Estimates, from a fitted model

For each compound: ML-estimated static dielectric constant; ML-estimated band-gap energy [electronvolts]; ML-estimated bulk modulus [gigapascals]; ML-estimated average atomic volume [Å³]; ML-estimated highest phonon frequency ω_max [cm-1]
Co2.8Ni0.2O4: 11.5 1.4 210 9.4 660
YWClO4: 9.5 3.9 63 17.4 920
Eu2Se3O12: 8.2 3.2 50 14.7 940
HoLuO3: 19.0 5.9 160 13.7 630
Gd0.85V0.15H3: 16.1 1.9 69 9.6 1600
ZnSi0.97Ge0.03P2: 11.2 2.1 90 19.1 500
Bi(LaO2)3: 25.2 3.2 100 17.4 570
Na2Al3PtF15: 4.79 4.1 41 12.1 730
TbScZn2S5: 15.7 2.3 68 21 400
Ba2MgPd2O7: 13.4 1.8 110 14.0 630
Ca4Ta4ZnO15: 33.5 4.4 140 12.5 900
monoclinic K2Te2SO10 (#14): 8.7 3.1 48 14.9 1100
MnTeO3 (R-3): 12.5 3.4 58 14.7 710
orthorhombic ZrDyTaO6 (#62): 27.6 4.4 160 12.4 860
hexagonal Al0.56Sc0.44N (#186): 20.7 4.2 170 11.3 780
KZrSN: 23.9 2.5 80 18.8 550